Output of a DFT surrogate for real and hypothetical materials (not simulated directly).

ML-r2SCAN run on Sc4SnC2Se (space group P-6m2) finished: least unscreened plasma energy over polarisations = 0.18 eV
ML-r²SCAN+rVV10 run on Ge16H23N3O6 (space group P1) finished: longitudinal sound speed = 2.97 km/s
ML-r²SCAN+U run on FePbSbO6 (space group R-3) finished: vibrational free energy (50 K) = 66.7 meV/atom
ML-r2SCAN run on uranium manganese silicide (UMnSi) (space group Pnma) finished: lowest plasma frequency = 1.42 eV